CsNi5Ge3 (P4/mmm), Ge and Cs on each other's sites, charge: 0 by ML-DFT-r2SCAN -> energy to exchange two nearby atoms 3.63 eV
Hf₃BPtN (P4̄m2), B–N antisite pair, charge: 0 by ML-DFT-r2SCAN -> energy to exchange two nearby atoms 0.21 eV
Wadsley–Roth Nb₉VO₂₅, Nb–V antisite pair, charge: 0 by ML-DFT-r2SCAN -> energy to exchange two nearby atoms 1.14 eV
Nb4Si (P21/m), Si and Nb on each other's sites, charge: 0 by ML-DFT-r2SCAN -> energy to exchange two nearby atoms 1.57 eV
Mg3ZnCoO6 (C2/c), Mg and Zn on each other's sites, charge: 0 by ML-r²SCAN+U -> energy to exchange two nearby atoms 0.04 eV
NiZnO₂ (Pmc2₁), Ni–Zn antisite pair, charge: 0 by ML-DFT-r2SCAN -> energy to exchange two nearby atoms 0.42 eV
ScTaC (Pmmn), Sc and C on each other's sites, charge: 0 by ML-DFT-r2SCAN -> energy to exchange two nearby atoms 6.50 eV
BaFe₂P₄ (I4/mmm), Fe–P antisite pair, charge: 0 by ML-DFT-r2SCAN -> energy to exchange two nearby atoms 3.10 eV
SrIrSi (P2₁3), Ir–Si antisite pair, charge: 0 by ML-DFT-r2SCAN -> energy to exchange two nearby atoms 2.56 eV
AsSb₃Te₆ (R3̄m), As–Sb antisite pair, charge: 0 by ML-r²SCAN+rVV10 -> energy to exchange two nearby atoms -0.02 eV
ZrTi₃Se (Pnma), Zr–Ti antisite pair, charge: 0 by ML-DFT-r2SCAN -> energy to exchange two nearby atoms 0.78 eV
Pd₂₅Ge₉ (P3̄), Ge–Pd antisite pair, charge: 0 by ML-DFT-r2SCAN -> energy to exchange two nearby atoms 1.48 eV
YAlAs₂ (R3m), Al–Y antisite pair, charge: 0 by ML-DFT-r2SCAN -> energy to exchange two nearby atoms 1.42 eV
AlIn2 (I41/amd), In and Al on each other's sites, charge: 0 by ML-DFT-r2SCAN -> energy to exchange two nearby atoms 0.15 eV
In₂Ti₃S₆ (P1̄), Ti–S antisite pair, charge: 0 by ML-DFT-r2SCAN -> energy to exchange two nearby atoms 5.25 eV
LaYCrO₆ (P4/nmm), Y–La antisite pair, charge: 0 by ML-r²SCAN+U -> energy to exchange two nearby atoms 0.12 eV
Y₃InTe₆ (I4₁/amd), Te–Y antisite pair, charge: 0 by ML-DFT-r2SCAN -> energy to exchange two nearby atoms 3.92 eV
CuSiSn (I4/mmm), Si–Cu antisite pair, charge: 0 by ML-DFT-r2SCAN -> energy to exchange two nearby atoms 1.05 eV
Mg₂RhO₄ (I4₁/acd), Rh–Mg antisite pair, charge: 0 by ML-DFT-r2SCAN -> energy to exchange two nearby atoms 1.01 eV
PtSi₂ (I4/mmm), Si–Pt antisite pair, charge: 0 by ML-DFT-r2SCAN -> energy to exchange two nearby atoms 1.76 eV
Y₂Fe₃Co₄B₃ (P6/mmm), B–Co antisite pair, charge: 0 by ML-DFT-r2SCAN -> energy to exchange two nearby atoms 1.93 eV
SrTe2 (Pa-3), Sr and Te on each other's sites, charge: 0 by ML-r²SCAN+rVV10 -> energy to exchange two nearby atoms 3.41 eV
Sc₆GaSn₃Pt₄ (Pnma), Ga–Pt antisite pair, charge: 0 by ML-DFT-r2SCAN -> energy to exchange two nearby atoms 0.89 eV
LaCoGe₂ (Cmcm), La–Ge antisite pair, charge: 0 by ML-DFT-r2SCAN -> energy to exchange two nearby atoms 3.92 eV